# Output of a DFT surrogate for materials that may not exist

Formula  Symmetry  System  Functional  Diffusion energy barrier [eV]
Y4CP  C2/c  C migration by the vacancy mechanism, path: the easiest  ML-r2SCAN on a learned potential's paths  2.4
Ba2InS6U  No. 31  S hopping between interstitial positions, path: the easiest  ML-HSE06 on a learned potential's paths  0.7